Estimated by a model fitted to DFT

formula; case; theory; binding energy for E_F pinned at the valence band's top [eV]
α-quartz SiO2; complex of a single Al atom replacing Si and the Te-on-O substitution at nearest-neighbour separation; ML-predicted HSE06; 4.33